Machine-learning estimates, not calculations

* film of C40 NbGe2(10-10) on tetragonal CuGaSe2(101): ML-predicted r²SCAN+rVV10 (remark: this method failed a lab check: work of separation) ideal work of separation 1.3 J m-2
* film of tetragonal TiAl3(001) on orthorhombic SrRuO3(010): ML-predicted r²SCAN+rVV10 ideal work of separation 5 J m-2
* film of tetragonal Nb4O5(101) on orthorhombic AgCuS(100): ML-predicted r²SCAN+rVV10 (remark: this method failed a lab check: work of separation) ideal work of separation 1.8 J m-2
* Cmcm NiB(010) on R-3m Bi2Te2S(0001): ML-predicted r²SCAN+rVV10 (remark: this method failed a lab check: work of separation) ideal work of separation 0.7 J m-2
* film of orthorhombic Sc2S3(001) on rhombohedral CdCN2(01-12): ML-predicted r²SCAN+rVV10 ideal work of separation 1.2 J m-2
* Pm-3m PbTiO3(100) on R-3m Ba3V2O8(01-12): ML-predicted r²SCAN+rVV10 ideal work of separation 1.1 J m-2
* film of tetragonal Sn(101) on cubic NiMnSb(100): ML-predicted r²SCAN+rVV10 ideal work of separation 2.3 J m-2
* I4/mmm Ba2ZrS4(001) on I-42d SiO2(100): ML-predicted r²SCAN+rVV10 ideal work of separation 1.7 J m-2
* film of cubic Li3Sb(111) on tetragonal BaS3(100): ML-predicted r²SCAN+rVV10 ideal work of separation 0.7 J m-2
* P63/mmc Ho(10-10) on P6/mmm LaCu2(10-11): ML-predicted r²SCAN+rVV10 ideal work of separation 2.4 J m-2
* film of tetragonal BaSrTi2O6(100) [perovskite (110)] on orthorhombic LaCrO3(100): ML-predicted r²SCAN+rVV10 ideal work of separation 3 J m-2
* film of bcc K(111) on monoclinic NbTe2(20-1): ML-predicted r²SCAN+rVV10 ideal work of separation 0.9 J m-2
* film of cubic TiRu(110) on cubic ZrRh3(100): ML-predicted r²SCAN+rVV10 ideal work of separation 5.1 J m-2
* film of fluorite-type PtIn2(110) on rhombohedral RbLaS2(10-14): ML-predicted r²SCAN+rVV10 (remark: this method failed a lab check: work of separation) ideal work of separation 0.7 J m-2
* film of cubic La2O3(110) on tetragonal InGaP2(100) [zincblende (110)]: ML-predicted r²SCAN+rVV10 ideal work of separation 1.4 J m-2
* film of cubic NaBr(110) on rhombohedral SrZrN2(10-14): ML-predicted r²SCAN+rVV10 ideal work of separation 0.4 J m-2
* film of tetragonal TiGa3(101) on monoclinic HgCdO2(100): ML-predicted r²SCAN+rVV10 (remark: this method failed a lab check: work of separation) ideal work of separation 2.5 J m-2
* film of trigonal Sc2C(01-11) on MAX-phase Ti2GaN(0001): ML-predicted r²SCAN+rVV10 ideal work of separation 3.4 J m-2
* film of cubic SrMg(111) on cubic Pd3Sn(111): ML-predicted r²SCAN+rVV10 ideal work of separation 2.5 J m-2
* film of cubic TiRu(100) on tetragonal Ba2CaWO6(110): ML-predicted r²SCAN+rVV10 (remark: this method failed a lab check: work of separation) ideal work of separation 3.3 J m-2
* film of tetragonal NiSi3P4(100) on tetragonal Cu2WS4(001): ML-predicted r²SCAN+rVV10 ideal work of separation 0.2 J m-2
* film of cubic LuS(100) on tetragonal GeO2(110): ML-predicted r²SCAN+rVV10 (remark: this method failed a lab check: work of separation) ideal work of separation 2.3 J m-2
* film of orthorhombic VB(010) on rock-salt TbTe(100): ML-predicted r²SCAN+rVV10 ideal work of separation 2.5 J m-2
* film of fcc Ni(111) on CsCl-type HoHg(111): ML-predicted r²SCAN+rVV10 ideal work of separation 3.1 J m-2